Estimates, from a fitted model

Columns: ML-estimated highest optical phonon frequency [cm⁻¹]; ML-estimated formation enthalpy [eV/atom]; ML-estimated total thermal conductivity [W/m·K]; ML-estimated polycrystalline bulk modulus [GPa]
AgTe₂I 160 -0.14 0.52 25
SrH₆Cl₂S₃ (P1̄, #2) 2600 -0.8 1.03 16
Si₂Te₃H₂ 1900 -0.07 2.75 12
Cs₂RbBHF₃ 1500 -2.3 0.61 19
Tb₂CrS₂ 300 -1.6 3.09 90
Te₀.₁W₀.₉O₃ (Pbcn, #60) 1000 -2.1 6.0 80
Cs₂TeF₆ (Fm3̄m, #225) 530 -2.6 0.66 15
CaH₂ClNO₃ 2800 -1.3 1.73 28
Sc₀.₅Ga₀.₅N 700 -1.3 15.0 170
ZrH₂SO₆ 2700 -2.1 2.80 58
Na₃SbS₈ 440 -0.66 1.16 23
Li₉Ta₃TiZn₂O₁₆ 800 -2.7 1.69 110
Ni2PHO5 2500 -1.8 4.52 100
CsAs₂Au 270 -0.34 0.97 21
Lu3BiSe6 200 -1.5 0.97 54
Mn₀.₁₆Fe₀.₈₄CO₃ 1500 -1.6 3.64 110